Formula; Space group; Method; Estimated lowest direct bandgap including spin-orbit interaction [eV]
monoclinic Li2SiB4O9; C2, #5; ML-r2SCAN; 7.13
triclinic CaSnSbAs; P1, #1; ML-GW (G₀W₀@HSE06); 1.01
Cs2GeI2Br4; I4/mmm; ML-HSE06; 0.92
Sr4Ni2Pd3Pt3O18; P1; ML-r2SCAN; 0.99